Estimates, from a fitted model

For each compound: ML-estimated volume per atom [Å³]; ML-estimated Young's modulus [gigapascals]
AsCl<sub>3</sub>Mn<sub>3</sub>: 22.5, 47.8
RhCrSe4: 19.23, 90
Ag<sub>2</sub>Hf<sub>2</sub>P<sub>2</sub>Sb<sub>11</sub> [Pnma]: 25.0, 76
B<sub>5</sub>GeH<sub>11</sub>Ta<sub>3</sub>: 8.37, 101
BeH<sub>12</sub>O<sub>10</sub>W: 9.24, 30.5
lead cesium tin sulfide (PbCs<sub>2</sub>SnS<sub>4</sub>): 32.5, 23.5
Cd<sub>2</sub>O<sub>5</sub>Te: 12.44, 137
H<sub>6</sub>Li<sub>2</sub>N<sub>3</sub>Na: 9.25, 40.8
CsO<sub>6</sub>S<sub>2</sub>Y: 17.22, 42.2
lithium magnesium zinc arsenide (LiMg<sub>0.4</sub>Zn<sub>0.6</sub>As): 18.26, 102
FeH<sub>2</sub>NaO<sub>7</sub>Si<sub>2</sub>: 10.82, 93
P<sub>0.8</sub>As<sub>0.2</sub>: 20.0, 57
LiHg2Ru [Fm-3m]: 16.77, 86
ClLa<sub>2</sub>O<sub>4</sub>Yb: 17.23, 114
RuGe0.2Si0.8S: 15.11, 247
CsSmP4O12 [C2/c]: 14.40, 65